Approximate values: calculated results with some random noise added.

The segregation energy E_seg from the bulk that approximate HSE06 (Ansatz, unrelaxed) assigns to the boron dopant replacing silicon at site 2 of atomic plane 2 (coordinated by 4 Si) at the interface between silicon and amorphous Ti0.50Si0.50, sample 10 is -0.58 eV.
The approximate HSE06 hybrid DFT number for the metastable (0/-) defect level above the top of the valence band of a magnesium–hydrogen defect pair (Mg_B–H_i) in h-BN is about 4.88 eV.
The approximate HSE06 hybrid DFT prediction for the binding energy Eb (neutral pair from neutral constituents, isolated defects minus complex) of a bismuth–vacancy defect pair (Bi_Si–V_Si) in diamond cubic Si (#227) is about 1.87 eV.
The approximate r2SCAN+rVV10 number for the work of separation (WoS) of Pbca HfO2(001) on P41212 SiO2(001) is 3.5 J/m2.
Applied to the PbI2/Sb2Te2Se vdW heterojunction (remark: this method failed a lab check: barrier for holes), approximate r2SCAN+rVV10 with HSE06 band edges gives the VBO (bottom layer relative to the top layer) as 1.82 eV.
In the case of AcTe3 (2L) (remark: this method failed a lab check: work of separation), the reversible work of separation per unit interface area from approximate r2SCAN+rVV10 is about 0.66 J/m2.
With the approximate r2SCAN+rVV10 with HSE06 band edges functional, the VBO (bottom layer relative to the top layer) for the MgAl2Se4/HfNI vdW heterojunction (remark: this method failed a lab check: barrier for holes) works out to about -0.05 eV.
Approximate r2SCAN meta-GGA binding energy Eb (As_Ge⁺ + Sb_Ge⁺ → (As_Ge–Sb_Ge)²⁺, isolated defects minus complex) for an arsenic–antimony defect pair (As_Ge–Sb_Ge) in rutile GeO2: 0.0 eV.
The approximate r2SCAN meta-GGA number for the monovacancy formation energy of migration of the Zn_Ir–V_Ir pair in fcc Ir is about 1.92 eV.
Here the electron Schottky barrier for TaN on AlGaN2(000-1) (remark: this method failed its lab check) is given by approximate r2SCAN with HSE06 band edges as about 2.17 eV.
Our approximate HSE06 hybrid DFT estimate of the energy to move the impurity from the Si0.75Ge0.25 interior to the silicon interior for Na as an interstitial at the interface of Si on Si0.75Ge0.25(001) (1.66×10¹⁴ per cm²) (remark: the alloy is an ordered stand-in) is 0.13 eV.
As for the P-doped a-Ti0.33Si0.67/Si contact (sample 1, dopant on Si site 12 in the film, coordination 4 Ti + 4 Si), the ΔΦBn with approximate r2SCAN (VASP, relaxed) comes out at about 0.1 eV.
The approximate HSE06 hybrid DFT data give the binding energy Eb (neutral pair from neutral constituents, isolated defects minus complex) for Na on Cd's site next to Na on Cd's site in zinc-blende CdTe (F-43m) (remark: a lower state of Na_Cd–Na_Cd(0) may be missing) as about 1.05 eV.
In the approximate HSE06 hybrid DFT description of an indium–nitrogen defect pair (In_Sn–N_O) in tetragonal rutile SnO2, the (3+/-) defect level below the bottom of the conduction band is 1.00 eV.
In this work, the VBO (first layer relative to the second layer) for Si0.90625Sn0.09375/Si0.46875Ge0.53125 on Si0.75Ge0.25(110) at the approximate HSE06 with spin–orbit coupling level is about -0.17 eV.
Approximate HSE06 with spin–orbit coupling | the Sn-doped a-Ti0.50Si0.50/Si contact (sample 3, dopant on Si site 4 in the film, coordination 7 Ti + 3 Si) | ΔΦBn | 0.12 eV
